Calculated results with some random noise added

At the approximate HSE06 level, the Mg_Al substitutional defect as a nearest neighbour of C on the Al sublattice in α-Al2O3 shows a +3/+2 ionization level above the VBM of 0.23 eV.

At the approximate HSE06 level, Lu occupying one Hf site in the first coordination shell of a single Y atom replacing Hf in m-HfO2 shows a transition level above valence band (0/-2) of 1.54 eV.

According to approximate HSE06, a nitrogen atom occupying an oxygen site beside magnesium substituting for aluminum in rhombohedral LaAlO3 (space group R-3c) has a transition level above valence band (+3/+2) of 1.39 eV.

According to approximate HSE06, P on Si's site next to S on C's site in 4H-SiC (space group P63mc) has a +2/+1 ionization level above the VBM of 1.46 eV.

At the approximate HSE06 level, substitutional S on the O sublattice next to an O_i interstitial in beta-Ga2O3 (space group C2/m) (remark: S_O–O_i(+4) can rearrange into a lower defect; S_O–O_i(+4) may not be converged; S_O–O_i(+2) has rearranged away from the named sites; the host may rearrange around S_O–O_i(+4)) shows a +4/+2 charge-state transition energy above the VBM of -0.04 eV.